Predictions of a model fitted to DFT for known or invented materials (not first-principles results):

| Crystal | Space group | Case | Functional | Isotopically pure average lattice thermal conductivity at 300 K (r2SCAN, BTE) [W/(m K)] |
|---|---|---|---|---|
| Ba<sub>4</sub>HfAs<sub>4</sub> | P2<sub>1</sub>/c | temperature: 300 | ML-r²SCAN | 0.75 |